Estimated by a model fitted to DFT

{"compound": "Pnma LaYO3(001) on R-3m Tl2O(0001)", "method": "estimated r2SCAN+rVV10", "work of separation [J/m²]": 0.55}
{"compound": "I4/mmm TiAl3(112) on Pnma LaAsTe(001)", "method": "estimated r2SCAN+rVV10", "remark": "this method failed a lab check: work of separation", "work of separation [J/m²]": 1.18}
{"compound": "CrB-type NiB(010)/body-centered cubic Li(111) stack", "method": "estimated r2SCAN+rVV10", "work of separation [J/m²]": 2.31}
{"compound": "pyrite CuS₂(100)/hexagonal NbSe₂(0001) stack", "method": "estimated r2SCAN+rVV10", "work of separation [J/m²]": 0.32}
{"compound": "cubic NaCl(100)/tetragonal Cu₂ZnSnSe₄(100) stack", "method": "estimated r2SCAN+rVV10", "work of separation [J/m²]": 0.17}
{"compound": "hexagonal close-packed Os(0001)/rhombohedral MgPSe₃(0001) stack", "method": "estimated r2SCAN+rVV10", "remark": "this method failed a lab check: work of separation", "work of separation [J/m²]": 1.54}
{"compound": "cubic ScAl₃(110)/TaN(112̄0) [P6̄m2] stack", "method": "estimated r2SCAN+rVV10", "work of separation [J/m²]": 3.51}
{"compound": "film of K(110) on Re-terminated ReB₂(0001) (rhenium diboride type)", "method": "estimated r2SCAN+rVV10", "remark": "this method has passed no lab check, and failed one on pairs that react", "work of separation [J/m²]": 1.1}
{"compound": "P6/mmm YbSi2(10-11) on I4/mmm TiH2(101)", "method": "estimated r2SCAN+rVV10", "work of separation [J/m²]": 1.7}
{"compound": "Fm-3m InTe(110) on C2/m TaTe2(20-1)", "method": "estimated r2SCAN+rVV10", "work of separation [J/m²]": 0.42}
{"compound": "cubic YPd₃(111)/orthorhombic LaGaO₃(110) stack", "method": "estimated r2SCAN+rVV10", "remark": "this method failed a lab check: work of separation", "work of separation [J/m²]": 1.68}
{"compound": "W(110) on Mo5Si3(101) (W5Si3 structure)", "method": "estimated r2SCAN+rVV10", "remark": "this method has passed no lab check, and failed one on pairs that react", "work of separation [J/m²]": 4.99}
{"compound": "Pm-3m MgPd(100) on P63/mmc Hf2S(0001)", "method": "estimated r2SCAN+rVV10", "work of separation [J/m²]": 4.21}
{"compound": "film of Sc(0001) on LaPO₄(001) (monazite type)", "method": "estimated r2SCAN+rVV10", "remark": "this method failed a lab check: a work of adhesion's change between two substrates", "work of separation [J/m²]": 1.46}
{"compound": "tetragonal Mn₂Au(001)/cubic CaO(100) stack", "method": "estimated r2SCAN+rVV10", "remark": "this method failed a lab check: work of separation", "work of separation [J/m²]": 2.02}
{"compound": "hexagonal WB₂(0001)/α-CaF₂(111) stack", "method": "estimated r2SCAN+rVV10", "remark": "this method failed a lab check: work of separation", "work of separation [J/m²]": 0.56}